Calculated results with some random noise added

bixbyite yttria (No. 206), vacancy-assisted diffusion of substitutional N on O sites, charge state +1 by approximate DFT-r2SCAN => migration barrier (in all three dimensions) 1.15 eV
3C-silicon carbide (No. 216), interstitial Zr diffusion, charge state +2 by approximate DFT-HSE06 (remark: If the spin changes on the way, to 2 unpaired electrons, the barrier in r2SCAN could be as low as 1.84 eV) => migration barrier (in all three dimensions) 1.97 eV
θ-aluminum oxide (No. 12), vacancy-assisted diffusion of substitutional Y on Al sites, charge state -3 by approximate DFT-r2SCAN => migration barrier (along [0 1 0]) 3.02 eV